Approximate values from a learned model for materials that may not exist (not simulated directly):

ML-r2SCAN shifted to the HSE06 gap run on LiScGeO4 (Pnma) finished: refractive index n (λ → ∞) = 1.80
ML-r2SCAN shifted to the HSE06 gap run on LaCeO2Se (P-1, no. 2) finished: refractive index n (λ → ∞) = 2.15
ML-r2SCAN shifted to the HSE06 gap run on Ga3AgSnHg2S9 (Pmma) finished: refractive index n (λ → ∞) = 2.47
ML-r2SCAN+rVV10 shifted to the HSE06 gap run on C16H15NO3S (P-1) finished: refractive index n (λ → ∞) = 1.78
ML-r2SCAN shifted to the HSE06 gap run on BaSr4GeS4O3 (P-31c, no. 163) finished: refractive index n (λ → ∞) = 2.02
ML-r2SCAN+U shifted to the HSE06 gap run on Mg3MnVF (P-1) finished: refractive index n (λ → ∞) = 3.40
ML-r2SCAN+U+rVV10 shifted to the HSE06 gap run on TlPbCrCl6 (P312) finished: refractive index n (λ → ∞) = 1.96
ML-r2SCAN+rVV10 shifted to the HSE06 gap run on CdAu2F8 (C2/m, no. 12) finished: refractive index n (λ → ∞) = 1.70
ML-r2SCAN+rVV10 shifted to the HSE06 gap run on CsRbAc9Y3Te20 (P21/m, no. 11) finished: refractive index n (λ → ∞) = 2.74
ML-r2SCAN shifted to the HSE06 gap run on SrAgSb (Pnma, no. 62) finished: refractive index n (λ → ∞) = 3.57
ML-r2SCAN+U shifted to the HSE06 gap run on Sr2PbO2Br2 (I4/mmm, no. 139) finished: refractive index n (λ → ∞) = 2.00
ML-r2SCAN+rVV10 shifted to the HSE06 gap run on Cs2BiNpSe4 (P2/m) finished: refractive index n (λ → ∞) = 2.54
ML-r2SCAN+rVV10 shifted to the HSE06 gap run on ordered AgAlTe1.5Se0.5 (C2, no. 5) finished: refractive index n (λ → ∞) = 2.67
ML-r2SCAN shifted to the HSE06 gap run on Na3Y(PO4)2 (C2/m) finished: refractive index n (λ → ∞) = 1.61
ML-r2SCAN+rVV10 shifted to the HSE06 gap run on B14H13IN2PdO (P-1, no. 2) finished: refractive index n (λ → ∞) = 1.92
ML-r2SCAN+rVV10 shifted to the HSE06 gap run on Tb2SeSBr2 (Pnnm, no. 58) finished: refractive index n (λ → ∞) = 2.21
ML-r2SCAN+rVV10 shifted to the HSE06 gap run on TlAl3(BO3)4 (R32, no. 155) finished: refractive index n (λ → ∞) = 1.84
ML-r2SCAN+rVV10 shifted to the HSE06 gap run on MnGe4O4I2 (C2/c) finished: refractive index n (λ → ∞) = 2.18
ML-r2SCAN+rVV10 shifted to the HSE06 gap run on Cs2LiTa2AgTe3S3 (P1, no. 1) finished: refractive index n (λ → ∞) = 2.45
ML-r2SCAN+rVV10 shifted to the HSE06 gap run on Al3SbTe2 (P3m1, no. 156) finished: refractive index n (λ → ∞) = 2.90
ML-r2SCAN+rVV10 shifted to the HSE06 gap run on Li4NaBr5 (P3m1) finished: refractive index n (λ → ∞) = 1.66
ML-r2SCAN shifted to the HSE06 gap run on RbK2CaF5 (Immm, no. 71) finished: refractive index n (λ → ∞) = 1.394
ML-r2SCAN shifted to the HSE06 gap run on trirubidium hydrogen diselenate (C2/c, no. 15) finished: refractive index n (λ → ∞) = 1.60
ML-r2SCAN+rVV10 shifted to the HSE06 gap run on H4C8OF10 (P3m1, no. 156) finished: refractive index n (λ → ∞) = 1.531